Estimates, from a fitted model

Columns: ML-estimated elastic stiffness constant C11 [GPa]; ML-estimated hardness H [GPa]; ML-estimated linear thermal expansion coefficient [10⁻⁶/K]; ML-estimated Debye temperature [K]
TaSi 369 14 8.6 410
VNiGe2 224 4.2 13.2 400
YNi1.98Cu0.02O2C 296 9 10.1 440
YbGd9Ga6Sn 99 2.9 13.7 220
Ba0.1Sr0.9O 164 4.7 13.9 400
EuGa3 107 3.0 18.2 250
In0.008Al0.792Co6.32V0.88 243 3.6 11.8 470
Yb2As 103 2.4 16.9 210
Nd2PdNi2 (space group No. 127) 115 3.9 14.3 220
Ta0.08Al0.22Si0.66Ni3.04 289 5.4 11.8 480
ScPbCl5 36.6 0.9 21.0 180
Ga2InAs3 110 5.3 6.2 300
CaZn 49.9 1.2 21.8 260
Co0.25Re0.75 517 9 6.8 390
Fe2.925Ca0.081Ba0.0518Mg0.0173Al1.9Ge3S12 96 3.6 10.6 310
Al1.1Pt2.9 (space group No. 221) 338 4.2 10.3 300
Mg3FeF8 157 4.3 12.0 580
Fe0.9Ni0.1 197 2.7 11.6 420
Sr3MgH8 81 3.8 16.1 420
CdCl 30.7 0.48 39.7 160
Li3SbI3Cl3 26.3 0.77 33.7 160
LaEu 27.5 0.30 18.0 130
MnB5 548 32 7.0 1100
Ti3Sn 183 6.1 11.6 300
SrMoO2 244 7.3 11.7 410
AuRh2In9 129 2.7 16.0 200
V1.2Ru1.8Si 409 10 7.7 500
Pd3N4 (space group No. 227) 210 7.2 8.1 330
BaI1.8Br0.2 37.8 0.48 34.8 140
Ce0.85As0.15 (space group No. 225) 40.9 0.8 10.9 160
Sr3Zn3Co8O18 211 7.7 11.2 390
Os0.2Ru0.8O2 377 17 5.6 530